If I recall correctly, As0.6I3Ru0.4 has an ML-estimated elastic constant C11 of 22 GPa. If I recall correctly, AsF3 (arsenic trifluoride) has an ML-estimated high-frequency permittivity of 2.45.